Output of a DFT surrogate (not calculations)

ML-r²SCAN+rVV10 run on MgHg2Cd2Se5 [I-4m2] (remark: without LO-TO splitting) finished: highest-frequency Γ mode without LO–TO splitting = 298 1/cm